These calculated values have been blurred a little, so none is exact

- Hf0.5Zr0.5O2 in hafnia's polar orthorhombic form, with Hf and Zr in alternate (001) planes, complex of C replacing an O atom and Ta at a Hf site: approximate HSE06 +3/-1 level, VBM-referenced 2.98 eV
- cubic BN, one Be atom in place of a host B atom paired with the V_B defect at nearest-neighbour distance: approximate HSE06 (remark: Be_B–v_B(-3) may not be converged; Be_B–v_B can rearrange into a lower defect) energy gain upon Be_B(-1) + v_B(-2) → Be_B–v_B(-3) -1.02 eV
- cubic Y2O3 in Ia-3, N_O-V_O pair: approximate HSE06 energy lowering upon pairing, N_O(-1) + v_O(0) → N_O–v_O(-1) -0.41 eV
- bulk 2H-WSe2, N in place of one Se atom: approximate HSE06 (remark: at or just beyond a band edge in HSE06) ε(+1/0) − E_V -0.1 eV